# A fitted model's guesses for real and hypothetical materials

ML-DFT-HSE06 gives MnGa2S4 (P-42m, no. 111) an electronic permittivity of 5.30.